# Learned estimates of DFT results for real and hypothetical materials (not calculations)

Within ML-r2SCAN+U, SrMn2F6 (P42/mnm) (remark: without LO-TO splitting) is found to have a top zone-centre optical mode of 455 cm-1. crystalline Ti3WV4/a-HfO2, with 7 O/nm² at the interface was studied in ML-r2SCAN meta-GGA (remark: a learned potential made the glass), where its unrelaxed work of separation equals 3.12 J/m^2. Interstitial O in Pb11Al14O32 (C2) was studied in ML-HSE06 hybrid DFT (remark: further charges may be stable), where its ε(0/−) − Ev equals 1.40 eV. Within ML-r2SCAN+rVV10, a dilute Cu solute in Sb (R-3m) is found to have an enthalpy of dissolution of the solute from its elemental form of 1.14 eV. the (1 1 1) PMg(OH)3 surface (P212121, No. 19) was studied in ML-r2SCAN+U+rVV10, where its γ_surf equals 0.64 J/m^2. Td-MoTe2/ZrSe3 monolayer was studied in ML-r2SCAN+rVV10 with HSE06 band edges (remark: this method failed a lab check), where its Schottky barrier Φn equals 0.40 eV. amorphous Cu53Bi47 oxide was studied in ML-r2SCAN+rVV10 (remark: a learned potential made the glass), where its energy of formation from the elements equals -1.13 eV atom⁻¹. BaSr5Pt3 (P2/m, No. 10) was studied in ML-DFT (PBEsol), where its bulk modulus equals 27.4 GPa. amorphous Y65W35 oxide was studied in ML-r2SCAN with HSE06's shift (remark: a learned potential made the glass; this method failed a lab check), where its predicted optical band gap (Tauc) equals 4.34 eV. Within ML-r2SCAN+rVV10, NbC(100)/MoTe2 monolayer is found to have an unrelaxed work of separation W_sep of 0.74 J/m^2. the (1 0 0) ScCr6Si6 surface (Cmmm, No. 65) was studied in ML-RPBE, where its RPBE adsorption energy of CO equals -2.01 eV. the (1 0 0) Mn2FeAl3 surface (P4/mmm, No. 123) was studied in ML-r2SCAN meta-GGA, where its vacuum work function equals 3.99 eV. Nb5CuB2 (I4/mcm, No. 140) was studied in ML-r2SCAN meta-GGA, where its bare plasma frequency ωpl equals 2.87 eV. the MoS2 monolayer–a-Ti0.6Tm0.4O1.8 interface was studied in ML-r2SCAN with hybrid band edges (remark: a learned potential made the glass; this method failed a lab check; 4f levels left out), where its conduction band discontinuity (insulator relative to the semiconductor) equals 1.45 eV. A Br self-interstitial in C20H13BrO5 (P-1, No. 2) was studied in ML-DD-RSH-CAM (remark: further charges may be stable), where its ε(0/−) − Ev equals 3.14 eV. R-3m KNdS2(10-14)/P2/c Lu2WO6(100) was studied in ML-r2SCAN+rVV10 with HSE06 band edges (remark: 4f levels left out), where its VBO (film relative to the substrate) equals 2.31 eV.